ML estimates:

When cubic Ga₂Co₅Fe (Fd3̄m, No. 227) is calculated with ML-r2SCAN meta-GGA, the imaginary part of the dielectric function at 633 nm is 25.2.